Predictions of a model fitted to DFT for known or invented materials (not calculations).

| compound | symmetry | case | theory | remark | result |
|---|---|---|---|---|---|
| NbIr3 in contact with beryllium telluride (110) | - | - | ML-r2SCAN | - | interface energy 1.5 J m-2 |
| AgGaSe2 | I-42d | interstitial Ga | ML-HSE06 | further charges may be stable | trap level Et − Ev (0/1+) 1.4 eV |
| Ir5S2(100) slab | C2/c | - | ML-r2SCAN | - | r2SCAN-calculated hydrogen adsorption energy ΔE_H -0.6 eV |
| a-Si0.69Ga0.24Sn0.07O1.88 | - | - | ML-r2SCAN | a learned potential made the glass | low-frequency dielectric constant 5.3 |
| monolayer ZrS2 on Rh(111) | - | - | ML-r2SCAN+rVV10 | - | rigid work of separation 1.9 J m-2 |
| Ni0.77Al0.03P0.2 metallic glass | - | - | ML-r2SCAN | a learned potential made the glass | density 8.0 g/cm3 |
| O dissolved in Mo at 400 K | - | - | ML-r2SCAN | - | GB segregation free energy -2.7 eV |
| P63mc CdBr2(0001) on Cmc21 Ca3Ti2O7(100) | - | - | ML-r2SCAN+rVV10 | this method failed a lab check | W_sep 0.3 J m-2 |